Calculated results with some random noise added

GaN, C-on-N substitution paired with a Si-on-Ga substitution / approximate HSE06 / binding energy E$_b$ for C$_{\mathrm{N}}^{0}$ + Si$_{\mathrm{Ga}}^{+}$ → (C$_{\mathrm{N}}$-Si$_{\mathrm{Ga}}$)$^{+}$ (positive means attraction) 0.14 eV
baddeleyite-type HfO$_2$, Lu-on-Hf substitution paired with a W-on-Hf substitution / approximate HSE06 / binding energy E$_b$ for Lu$_{\mathrm{Hf}}^{-}$ + W$_{\mathrm{Hf}}^{-}$ → (Lu$_{\mathrm{Hf}}$-W$_{\mathrm{Hf}}$)$^{2-}$ (positive means attraction) -0.43 eV